| Formula | Space group | Functional | Electron effective mass for density of states calculations [m₀] |
|---|---|---|---|
| GaIrWO₆ | No. 102 | ML-r2SCAN+U | 3.3 |
| AcNiYO₆ | No. 149 | ML-r2SCAN+U | 7.4 |